Values estimated by a neural network (not calculations):

formula  space group  method  result
orthorhombic TiCo6Si12Ir2Pd3  Immm, orthorhombic  ML-r²SCAN  estimated bandgap 0.00 eV
VNi6Rh  Amm2  ML-r²SCAN  plasma energy 3.29 eV